Every entry in this file is a machine-learned estimate of what the listed functional would return, not a calculated or measured result. Some random noise has been added.

Estimated pair stabilization energy (energy saved by combining two neutral defects into a neutral complex) for a single P atom replacing N adjacent to the C_B substitutional defect in cubic BN (surrogate HSE06): 1.86 eV.
This section concerns H at a site normally held by F and a single Pt interstitial on neighbouring sites in fluorite CaF2, whose binding energy (separated minus paired, all defects neutral) in surrogate HSE06 is 5.35 eV.
Note on Sb substituting for O adjacent to Ru occupying one Zr site in ZrSiO4 (I41/amd) (remark: all defects neutral): pairwise binding energy with surrogate HSE06 is 5.1 eV.
Next is the Si_La substitutional defect next to the Bi_O substitutional defect in hexagonal La2O3, where surrogate HSE06 puts the pair binding energy (energy of the isolated neutral defects minus that of the neutral pair) at about 3.8 eV.
Property: pair binding energy (neutral charge states, negative if unbound); system: Hf occupying one Te site next to Sb on the Mo sublattice in monolayer MoTe2; surrogate HSE06 value: about 2.1 eV.
In the case of the 1NN complex of one Pt atom in an interstitial position with a single Se atom replacing O in Ga2O3, the complex binding energy (sum of the two neutral formation energies minus that of the neutral pair) from surrogate HSE06 is about -0.83 eV.
The pair binding energy (neutral charge states, negative if unbound) for the 1NN complex of a single Cr atom replacing Te with a vacant Te site in monolayer MoTe2, according to surrogate HSE06, is about 0.2 eV.
Surrogate HSE06 puts the pair binding energy for the Nb_Cu substitutional defect and Sc at an interstitial site in adjacent positions in the cuprite Cu2O lattice (remark: all defects neutral) at 1.13 eV.
If you need the pair binding strength (energy by which the neutral pair lies below its separate neutral constituents) for Sb substituting for N and substitutional Br on the N site side by side in bulk hexagonal BN, surrogate HSE06 gives 0.58 eV.
What does surrogate HSE06 give for the binding energy (separated minus paired, all defects neutral) of the first-neighbour pair formed by an extra Al atom between lattice sites and a single Mo interstitial in zinc-blende CdTe? about 1.6 eV.
For S occupying one N site as a nearest neighbour of a single As atom replacing Si in Si3N4 (P63/m), surrogate HSE06 gives the binding energy (neutral pair relative to its separate neutral parts, positive if bound) as 1.55 eV.
For the pair binding energy (neutral charge states, negative if unbound) of Be on the W sublattice paired with a single Se vacancy at nearest-neighbour distance in WSe2 (P63/mmc), surrogate HSE06 yields 1.5 eV.
Using surrogate HSE06, we find that the pair binding energy (energy of the isolated neutral defects minus that of the neutral pair) for the nearest-neighbour configuration of the F interstitial and one Hf atom in place of a host Ce atom in CeO2 (Fm-3m) is about 2.8 eV.
Estimated association energy (energy released on pairing, with all species neutral) for the nearest-neighbour pair of Zn at an interstitial site and an empty Zn lattice site in ZnO (surrogate HSE06): about 6.4 eV.
